Estimates for ideal, clean interfaces

Crystal; Method; Remark; Result
P63/mmc PtSn(10-10) on top of Cmce P(010); ML-estimated r2SCAN+rVV10; this method failed a lab check: work of separation; ideal work of separation (W_sep) 0.55 J/m2
Ni(001) on IrO2(110) (rutile structure); ML-estimated r2SCAN+rVV10; this method has passed no lab check, and failed one on pairs that react; separation work 3.15 J/m2
R-3c PrAlO3(10-14) on top of R-3c LaAlO3(11-20); ML-estimated r2SCAN+rVV10; -; ideal work of separation (W_sep) 3.31 J/m2
P63/mmc Ru(10-10) on Pnma AlO2H(100); ML-estimated r2SCAN+rVV10; this method failed a lab check: work of separation; ideal work of separation (W_sep) 1.01 J/m2
R-3 MgPSe3(0001) on top of R-3m NiBr2(0001); ML-estimated r2SCAN+rVV10; -; ideal work of separation (W_sep) 0.26 J/m2
F-43m GaN(100) on top of F-43m SiC(100); ML-estimated r2SCAN+rVV10; -; ideal work of separation (W_sep) 8.75 J/m2
Fm-3m HoTe(100) on R-3c Ga2O3(10-11); ML-estimated r2SCAN+rVV10; this method failed a lab check: work of separation; ideal work of separation (W_sep) 1.83 J/m2
Cmcm ZrSi2(021) on top of I41md TaP(001); ML-estimated r2SCAN+rVV10; -; ideal work of separation (W_sep) 3.93 J/m2
R-3m MgAl2Se4(0001) on P63/mmc TlInS2(0001); ML-estimated r2SCAN+rVV10; -; ideal work of separation (W_sep) 0.18 J/m2
P4/mmm FeNi(101) on top of P63mc ZnS(0001)A; ML-estimated r2SCAN+rVV10; this method failed a lab check: work of separation; ideal work of separation (W_sep) 1.47 J/m2
Imm2 Cu2GeTe3(010) on top of Im-3m K(110); ML-estimated r2SCAN+rVV10; -; ideal work of separation (W_sep) 1.56 J/m2
P-3m1 Ta2C(0001) on I-4 Cu2ZnSnS4(100); ML-estimated r2SCAN+rVV10; this method failed a lab check: work of separation; ideal work of separation (W_sep) 2.99 J/m2
R-3m Sr2NI(11-20) on top of Fm-3m CaF2(111); ML-estimated r2SCAN+rVV10; -; ideal work of separation (W_sep) 0.45 J/m2
I41md NbP(101) on top of P-3m1 Pd3P2S8(0001); ML-estimated r2SCAN+rVV10; this method failed a lab check: work of separation; ideal work of separation (W_sep) 1.75 J/m2
Pm-3m VIr3(100) on top of P-1 HfZrO4(001) [baddeleyite (001)]; ML-estimated r2SCAN+rVV10; this method failed a lab check: work of separation; ideal work of separation (W_sep) 3.1 J/m2
Im-3m Na(100) on top of R-3m Bi(01-12); ML-estimated r2SCAN+rVV10; -; ideal work of separation (W_sep) 0.82 J/m2
P-421c Pd4Se(100) on Cmce CoGe2(201); ML-estimated r2SCAN+rVV10; -; ideal work of separation (W_sep) 3.29 J/m2
Pt(001) coating on AlF3(11−20); ML-estimated r2SCAN+rVV10; this method failed a lab check: a work of adhesion's change between two substrates; separation work 0.28 J/m2
CuAu(101) coating on IrO2(110); ML-estimated r2SCAN+rVV10; this method has passed no lab check, and failed one on pairs that react; separation work 1.93 J/m2
I4/m Hf5Te4(110) on top of Pm-3m K3OI(100); ML-estimated r2SCAN+rVV10; this method failed a lab check: work of separation; ideal work of separation (W_sep) 1.23 J/m2
P-4m2 Si3Ge(112) [diamond structure (110)] on top of Pnma LaAsTe(001); ML-estimated r2SCAN+rVV10; -; ideal work of separation (W_sep) 1.16 J/m2
Fm-3m BaS(100) on P4/nmm PrOCl(001); ML-estimated r2SCAN+rVV10; -; ideal work of separation (W_sep) 0.26 J/m2
Pm-3m HoHg(110) on top of Pnma Sr3SiO(100); ML-estimated r2SCAN+rVV10; this method failed a lab check: work of separation; ideal work of separation (W_sep) 1.33 J/m2
Fm-3m La(110) on top of Fm-3m NbN(100); ML-estimated r2SCAN+rVV10; -; ideal work of separation (W_sep) 2.35 J/m2
P63/mcm Zr5Si3(10-11) on top of Fm-3m SrF2(110); ML-estimated r2SCAN+rVV10; this method failed a lab check: work of separation; ideal work of separation (W_sep) 0.92 J/m2
I-43d Y2C3(100) on top of P-6m2 WN(10-10); ML-estimated r2SCAN+rVV10; -; ideal work of separation (W_sep) 2.12 J/m2
Pm-3m ScPt(110) on top of P63/mmc Ti2GaC(10-10); ML-estimated r2SCAN+rVV10; -; ideal work of separation (W_sep) 1.81 J/m2
I-42d MgSiAs2(001) on top of Cmc21 BaZnF4(010); ML-estimated r2SCAN+rVV10; -; ideal work of separation (W_sep) 0.69 J/m2
P4/mmm FePt(001) on top of Fm-3m PtSn2(111); ML-estimated r2SCAN+rVV10; -; ideal work of separation (W_sep) 2.44 J/m2
C2/m TaSb2(001) on top of Pm-3m MgAu(100); ML-estimated r2SCAN+rVV10; -; ideal work of separation (W_sep) 2.24 J/m2
Pnnm RuSb2(010) on top of R-3m Ba3As2O8(0001); ML-estimated r2SCAN+rVV10; -; ideal work of separation (W_sep) 0.32 J/m2
P63/mmc Be(0001) on top of R-3m RbTmS2(10-14); ML-estimated r2SCAN+rVV10; this method failed a lab check: work of separation; ideal work of separation (W_sep) 0.94 J/m2